Output of a DFT surrogate for known or invented materials (not simulated directly).

W(110)/1L GeSe was studied in ML-r2SCAN+rVV10, where its unrelaxed work of adhesion equals 4.05 J/m².
IrO2(110)/1L MoSi2N4 was studied in ML-r2SCAN+rVV10, where its unrelaxed work of adhesion equals 0.51 J/m².